Machine-learning estimates, not calculations

Q: What does surrogate r2SCAN+rVV10 give for hexagonal Hf(10-10)/γ-Li3PO4(100) (remark: this method failed a lab check: work of separation)?
A: The ideal work of separation (W_sep) is 1.85 J m-2.

Q: What does surrogate r2SCAN+rVV10 give for rhombohedral Ti2O3(01-12)/cubic K2Pt(110) (remark: this method failed a lab check: work of separation)?
A: The ideal work of separation (W_sep) is 0.95 J m-2.

Q: What does surrogate r2SCAN+rVV10 give for L21 Co2FeAl(100)/Ruddlesden-Popper Ba2ZrS4(001) (remark: this method failed a lab check: work of separation)?
A: The ideal work of separation (W_sep) is 1.43 J m-2.

Q: What does surrogate r2SCAN+rVV10 give for Fm-3m BaS(100) on P63mc MgTe(10-10)?
A: The ideal work of separation (W_sep) is 0.56 J m-2.

Q: What does surrogate r2SCAN+rVV10 give for trigonal Ti3O(10-10)/tetragonal Nb5Se4(100)?
A: The ideal work of separation (W_sep) is 2.06 J m-2.

Q: What does surrogate r2SCAN+rVV10 give for tetragonal Zr2Si(001)/tetragonal InBi(001)?
A: The ideal work of separation (W_sep) is 2.41 J m-2.

Task: estimate the surrogate r2SCAN+rVV10 result for P-3m1 SrMg2As2(0001) on P63/mmc MoSe2(0001).
Answer: ideal work of separation (W_sep) 0.44 J m-2

Q: What does surrogate r2SCAN+rVV10 give for orthorhombic Ta5B6(010)/WC-type MoP(0001)?
A: The ideal work of separation (W_sep) is 6.57 J m-2.

Task: estimate the surrogate r2SCAN+rVV10 result for Pm-3m SrZrO3(110) on Fd-3m Y2Ti2O7(110).
Answer: ideal work of separation (W_sep) 1.56 J m-2

Task: estimate the surrogate r2SCAN+rVV10 result for orthorhombic YGe3(010)/orthorhombic SrHfO3(010) (remark: this method failed a lab check: work of separation).
Answer: ideal work of separation (W_sep) 2.42 J m-2

Task: estimate the surrogate r2SCAN+rVV10 result for Cu(001) on Li2O(110) (antifluorite structure) (remark: this method failed a lab check: a work of adhesion's change between two substrates).
Answer: separation work 1.11 J m-2

Task: estimate the surrogate r2SCAN+rVV10 result for P4/mmm FeNi(101) on Fm-3m BaF2(110) (remark: this method failed a lab check: work of separation).
Answer: ideal work of separation (W_sep) 0.65 J m-2

Q: What does surrogate r2SCAN+rVV10 give for hexagonal Nb3Se4(11-20)/C15 MgCu2(100)?
A: The ideal work of separation (W_sep) is 1.15 J m-2.

Task: estimate the surrogate r2SCAN+rVV10 result for orthorhombic KAs(001)/tetragonal ThOTe(001).
Answer: ideal work of separation (W_sep) 0.39 J m-2

Task: estimate the surrogate r2SCAN+rVV10 result for cubic TiC(100)/cubic FeNi3(100).
Answer: ideal work of separation (W_sep) 3.81 J m-2

Task: estimate the surrogate r2SCAN+rVV10 result for bcc Nb(110)/L12 Ni3Si(100).
Answer: ideal work of separation (W_sep) 5.18 J m-2